Surrogate-model predictions for materials that may not exist (not simulated directly):

(Nb₂O₅)₀.₈₆(Bi₂O₃)₀.₁₄ glass by ML-r2SCAN (remark: a learned potential made the glass) → static dielectric constant ε_0 25.5
orthorhombic RbO(011)/zinc-blende BN(100) junction by ML-r²SCAN+rVV10 (remark: this method failed a lab check) → work of separation 0.38 J/m²
rubidium barium iron oxide RbBaFe₃O₆ (C222₁, No. 20) by ML-r2SCAN → r2SCAN electronic dielectric constant 4.03
ScPt₄Ga₂ intermetallic (I4/mmm, No. 139) by ML-r2SCAN → shear modulus 56 GPa
(ZnO)₀.₈₀₂(Al₂O₃)₀.₁₇₄(Ga₂O₃)₀.₀₂₄ glass by ML-r²SCAN+rVV10 (remark: a learned potential made the glass) → density (d) 4.67 g cm⁻³
a-SiO₂/a-HfO₂ heterostructure with a ternary oxide interlayer of 75 cation% Ga and 25 cation% Y by ML-r2SCAN (remark: a learned potential made the glass; this method failed a lab check; the HfO2 is largely crystalline) → ΔV_T -0.034 V
amorphous Ti75Hf21Al4 oxide by ML-r2SCAN (remark: a learned potential made the glass) → static dielectric constant ε_0 26.8
Sr₂Pt₂Zn intermetallic (P2₁/c, No. 14) by ML-r2SCAN → bulk modulus B_0 64 GPa